Estimates for ideal, clean interfaces

With estimated r²SCAN+rVV10, we obtain for Pm-3m RuAl(100) on Pm-3n V3Sb(100) a separation work of 5.6 J m-2.
With estimated r²SCAN+rVV10, we obtain for P6/mmm YCu5(0001) on P63/mmc V2AlC(0001) a separation work of 4.6 J m-2.
Calculations on P4/nmm InBi(102) on top of I4122 CdAs2(110) with estimated r²SCAN+rVV10 (remark: this method failed a lab check: work of separation) yield a separation work of 0.9 J m-2.
Calculations on P63/mmc ScTe(10-13) on top of Im-3m Ta(110) with estimated r²SCAN+rVV10 yield a separation work of 2.5 J m-2.
Calculations on Im-3m Cs(100) on top of Im-3m Na(110) with estimated r²SCAN+rVV10 yield a separation work of 0.2 J m-2.
With estimated r²SCAN+rVV10, we obtain for P-3m1 SnS2(0001) on top of R-3m RbSmSe2(0001) a separation work of 0.4 J m-2.
With estimated r²SCAN+rVV10, we obtain for P63/mmc Nb2AlC(0001) on top of Pm-3m Cu3Au(100) a separation work of 4.5 J m-2.
With estimated r²SCAN+rVV10, we obtain for I4/mmm In(001) on top of P-62m SrP(10-10) (remark: this method failed a lab check: work of separation) a separation work of 1.1 J m-2.